Surrogate-model predictions

- Nb3B2(110) with an Al(110) overlayer: estimated r2SCAN+rVV10 work of separation 3.8 J/m²
- LaAsTe(001) with a ZrRu(100) overlayer: estimated r2SCAN+rVV10 (remark: this method failed a lab check: work of separation) work of separation 2.5 J/m²
- LiI(100) with a CrB(111) overlayer: estimated r2SCAN+rVV10 (remark: this method failed a lab check: work of separation) work of separation 0.5 J/m²
- LaRh(111) with an Al(100) overlayer: estimated r2SCAN+rVV10 work of separation 2.5 J/m²
- Pt6Si5(001) with a Na(110) overlayer: estimated r2SCAN+rVV10 work of separation 1.7 J/m²
- Pd2B(010) with a cubic TaN(100) overlayer: estimated r2SCAN+rVV10 work of separation 2.3 J/m²
- NaBr(100) with a FeAl3Si2(001) overlayer: estimated r2SCAN+rVV10 (remark: this method failed a lab check: work of separation) work of separation 0.4 J/m²
- Fm-3m Co(100) on Im-3 CoSb3(110): estimated r2SCAN+rVV10 (remark: this method failed a lab check: work of separation) work of separation 2.9 J/m²
- P6/mmm ZrB2(0001) on P-6m2 ZrTe(10-11): estimated r2SCAN+rVV10 work of separation 3.8 J/m²
- NbAs2(20-1) with an Ir2Si(100) overlayer: estimated r2SCAN+rVV10 work of separation 3.1 J/m²
- Co3O4(110) with a Cu3TaS4(110) overlayer: estimated r2SCAN+rVV10 work of separation 1.5 J/m²
- AlP(110) with a GeSe(001) overlayer: estimated r2SCAN+rVV10 work of separation 0.7 J/m²
- Mo2GaC(0001) with a HoMg(100) overlayer: estimated r2SCAN+rVV10 work of separation 3.5 J/m²
- Pb(001)/CrB-structured NbB(010): estimated r2SCAN+rVV10 (remark: this method has passed no lab check, and failed one on pairs that react) work of separation 2.2 J/m²
- NiCl2(0001) with a K2S(111) overlayer: estimated r2SCAN+rVV10 work of separation 0.2 J/m²
- P4/nmm AgLaOS(102) on P-3m1 SrMg2Sb2(0001): estimated r2SCAN+rVV10 work of separation 1.1 J/m²
- La(001)/SiO2(101) (α-cristobalite type): estimated r2SCAN+rVV10 (remark: this method failed a lab check: a work of adhesion's change between two substrates) work of separation 0.3 J/m²
- Bi2O2Se(112) with a NbSb2(001) overlayer: estimated r2SCAN+rVV10 (remark: this method failed a lab check: work of separation) work of separation 1.7 J/m²
- Pm-3m SrTl(110) on P42/mnm IrO2(100): estimated r2SCAN+rVV10 work of separation 2.8 J/m²
- Fd-3m LuRh2(100) on Pm-3m ZrRh3(100): estimated r2SCAN+rVV10 work of separation 3.8 J/m²
- MoB2(10-14) with a V(110) overlayer: estimated r2SCAN+rVV10 work of separation 5.2 J/m²
- YZn(110) with a Pa(101) overlayer: estimated r2SCAN+rVV10 work of separation 2.7 J/m²
- cubic CdSe(110) with a MoP(10-10) overlayer: estimated r2SCAN+rVV10 (remark: this method failed a lab check: work of separation) work of separation 0.7 J/m²
- BP(110) with a RuSi(110) overlayer: estimated r2SCAN+rVV10 work of separation 2.6 J/m²
- Pm-3m LaZn(110) on Fm-3m Cs2TeBr6(100): estimated r2SCAN+rVV10 (remark: this method failed a lab check: work of separation) work of separation 0.4 J/m²
- KSnAs(10-10) with a hexagonal NbN(10-10) overlayer: estimated r2SCAN+rVV10 (remark: this method failed a lab check: work of separation) work of separation 1 J/m²
- CoPt(100) with a LaSe(100) overlayer: estimated r2SCAN+rVV10 work of separation 2.7 J/m²
- AuZn(100) with a HoAs(100) overlayer: estimated r2SCAN+rVV10 work of separation 1.7 J/m²
- Im-3m W(111) on Fm-3m InTe(111): estimated r2SCAN+rVV10 work of separation 2.7 J/m²
- Fd-3m LaPt2(111) on Pm-3m VIr3(110): estimated r2SCAN+rVV10 work of separation 4 J/m²
- P4/nmm PbBrF(001) on F-43m InAs(100): estimated r2SCAN+rVV10 work of separation 0.5 J/m²
- K2S(110) with a CaCl2(110) overlayer: estimated r2SCAN+rVV10 work of separation 0.5 J/m²